Compound; Space group; System; Theory; Remark; Result
Rh; -; dilute Co solute; ML-DFT-r2SCAN; -; solution energy relative to the elemental solute 0.16 eV
melt-quenched amorphous Si0.81Ga0.19Ox; -; -; ML-DFT-r2SCAN; a learned potential made the glass; DC dielectric constant 4.52
hexagonal CaIn2P2(0001) with a tetragonal Ni3P(110) overlayer; -; -; ML-r2SCAN+rVV10 with HSE06 band edges; this method failed a lab check; Schottky barrier to the conduction band 1.20 eV
VRh in contact with Ga2AsSb(110); -; -; ML-DFT-r2SCAN; -; energy per unit interface area 0.31 J m-2
Cu3ScTiTe4; P-43m; -; ML-r2SCAN+rVV10; -; me* 1.38 m_e
C7H8ClTm3O4; I4_1/a; -; ML-r2SCAN+rVV10; -; hole mass 4.4 m_e
Ti3Ga in contact with BAs(001); -; -; ML-DFT-r2SCAN; -; energy per unit interface area 0.48 J m-2
K2NaZn2H5C4O14; P21/c; -; ML-DFT-r2SCAN; -; bulk modulus B0 37.4 GPa